These calculated values have been blurred a little, so none is exact.

Turning to In migration by the interstitial mechanism in CdTe (F-43m, zinc-blende, charge +1), the approximate r²SCAN ΔE$_{m}$ for 3D migration amounts to 0.47 eV.
Here the ideal work of separation (W$_{sep}$) for a film of cubic TaN(100) on cubic Cs$_{2}$TeBr$_{6}$(100) (remark: this method failed a lab check: work of separation) is given by approximate r2SCAN+rVV10 as 0.06 J/m2.
The table lists the approximate HSE (0 0 1) in-plane migration barrier for Au$_{\mathrm{i}}$ migration in hexagonal La$_{2}$O$_{3}$ (1+ charge state) as 0.86 eV.
We report the approximate r²SCAN minimum energy found with respect to the nearest pair for charge 0 and defect–defect distance 3.45 Å for an As–N defect pair (AsGe–NO) in rutile GeO$_{2}$ (P4$_{2}$/mnm) as about 0.6 eV.
